IrBa2Ge (No. 11) by ML-r2SCAN => ωp 2.6 eV